Estimated by a model fitted to DFT

Ce (001) on Ta-ended Ta$_2$B (001) by estimated r²SCAN+rVV10 (remark: this method has passed no lab check, and failed one on pairs that react) => reversible work per unit area to separate the interface into two free surfaces 3.02 J m-2